Estimates, from a fitted model

Columns: ML-estimated fundamental gap [eV]; ML-estimated room-temperature thermal conductivity [W/(m K)]; ML-estimated atomic volume [Å³]; ML-estimated bulk modulus [GPa]
Mg3AsSb0.06N0.94: 1.28, 4.11, 15.53, 90
BaTb2Cl2O11: 6.57, 1.42, 14.54, 57
Sc2Pb0.85Sr0.15S4: 1.76, 1.48, 21.5, 74
Cs2Li0.75Na0.25FeCl6: 2.38, 0.93, 27.0, 21
RbNa0.4K0.6F2: 9.90, 1.36, 19.35, 32
Na3Cu20Te13: 0.67, 2.47, 20.5, 51
B1.96N0.04MnO5: 2.36, 10.9, 9.39, 140
CsCo2BiO5: 1.18, 2.15, 15.57, 61
LiY0.99Yb0.01O2: 6.22, 5.4, 13.03, 100
BaSrSiS3.5O0.5: 4.02, 0.95, 24.4, 44
MoSe0.58S1.42: 1.79, 36.4, 18.33, 55
Cd0.75Zn0.25O: 2.53, 5.1, 12.43, 150
rhombohedral Lu2Se3 (R-3c): 2.46, 3.34, 26.8, 59
Sc2FeSe4: 1.25, 2.55, 23.4, 66
Cu1.57Na0.3Mn0.43Fe0.7HoO5: 1.47, 2.49, 11.10, 150
BiI0.14Br0.86: 0.28, 0.55, 34.8, 20